Estimated by a model fitted to DFT

Calculations on Ti migration by the interstitial mechanism in SiC (P63mc) (4H, charge +4) with ML-r2SCAN yield a migration barrier of 2.36 eV.